Output of a DFT surrogate for real and hypothetical materials (not simulated directly):

Crystal; Space group; Case; Theory; Remark; Result
Ti2Ag3Au2; C2/m; -; ML-r2SCAN; -; estimated band gap 0.00 eV
cubic antiperovskite Sr3BiN; -; Te atom occupying a Bi lattice site, in the growth that favours it most; ML-r2SCAN+rVV10 with HSE06 band edges; further charges may be stable; formation energy with the Fermi level at midgap -0.39 eV
orthorhombic Ca5Ti2Al3Ni2Sb7; Pbam; at 300 K; ML-r2SCAN; -; lattice thermal conductivity without isotope scattering 2.52 W/mK
amorphous 82SiO2–18TiO2 (mol%); -; -; ML-HSE06; a learned potential made the glass; estimated band gap (tail states included) 5.19 eV
monoclinic Sr3UZn2S2O14; P2_1/c; -; ML-r2SCAN; -; CBM effective mass 38 mₑ
monoclinic Al3Ta2Sb2; C2/m; -; ML-r2SCAN; -; shear modulus of elasticity 53 GPa
Ru(0001) on a fluorite-structured BaF2(111) substrate; -; -; ML-r2SCAN+rVV10; this method failed a lab check; work of separation 0.61 J/m^2
amorphous 83HfO2–17PbO (mol%); -; -; ML-r2SCAN+rVV10; a learned potential made the glass; Young's modulus 115 GPa
tetragonal V2IrGa2; P4/mnc; (111) face; ML-r2SCAN; -; γ_surf 1.90 J/m^2
amorphous Ge20S54Se26; -; -; an ML model of a learned potential; -; ρ 2.82 g cm⁻³
amorphous 91.3SiO2–8.7Ta2O5 (mol%); -; -; ML-r2SCAN+rVV10; a learned potential made the glass; Young's modulus 66 GPa
hexagonal Hf5Sn3S; P6_3/mcm; -; ML-r2SCAN; -; shear modulus of elasticity 73 GPa
Ti4Ni3O8(O2)2; P-1; -; ML-r2SCAN+U+rVV10; -; incompressibility 201 GPa
amorphous Ge54Ga4Se42; -; -; ML-r2SCAN; a learned potential made the glass; static dielectric constant 21.1
triclinic Na12Mg3Hg5Ge2F36; P1; -; ML-r2SCAN; -; hole effective mass mh* 15.1 mₑ
Bi6Si3SO18; P1; O vacancy, in the growth that favours it most; ML-r2SCAN with HSE06 band edges; further charges may be stable; formation energy with the Fermi level at midgap 1.18 eV
triclinic Ba7As2PbCl8; P1; -; ML-r2SCAN+rVV10; -; formation energy from the elements -2.35 eV per atom
Cs3TeO4F; P-43m; -; ML-r2SCAN+rVV10; -; incompressibility 26.7 GPa
Ti4PtN2; Cmcm; -; ML-r2SCAN; -; bulk resistivity at room temperature 39.1 μΩ cm
hexagonal SrAu2Hf3; P6/mmm; (21-31) face; ML-r2SCAN; -; γ_surf 1.38 J/m^2
orthorhombic GdYS3; Pnma; (010) face; ML-r2SCAN+rVV10; -; E_vac − E_VBM 5.94 eV
YGa6 on top of ZnO(000-1); -; -; ML-r2SCAN with HSE06 band edges; this method failed a lab check; n-type Schottky barrier -0.04 eV
Zn2Zr7O16; R-3; Zn vacancy; ML-r2SCAN with HSE06 band edges; further charges may be stable; ε(+/0) − Ev 1.21 eV
Ta0.9Be0.1O2.01N0.22/1L-MoTe2 stack; -; -; ML-r2SCAN with hybrid band edges; "a learned potential made the glass; this method failed a lab check"; electron barrier height 0.42 eV
rhombohedral In3CrO6; R-3; -; ML-HSE06; -; ε_inf 4.22
BaP4O11; Pc; temperature: 300; ML-r2SCAN; -; average LTC at room temperature excluding isotope scattering, from r2SCAN Boltzmann transport calculations 1.06 W/mK
tetragonal Pd7SnSi2; I4/mmm; -; ML-r2SCAN; -; formation energy from the elements -0.60 eV per atom
triclinic HfMn(InO3)2; P-1; -; ML-r2SCAN+U; -; shear modulus of elasticity 59 GPa
rhombohedral NaSc2AsS2; R3m; -; ML-r2SCAN and r2SCAN+rVV10; -; low-frequency dielectric constant 19.5
cubic RhO(OH); P2_13; -; ML-r2SCAN; -; estimated band gap 1.66 eV
potassium in nickel at 650 K; -; -; ML-r2SCAN; -; segregation free energy at grain boundaries (ΔF_seg) -2.00 eV
monoclinic Ca2NdGa3ZrSi2O14; C2; -; ML-HSE06; -; low-frequency dielectric constant 17.3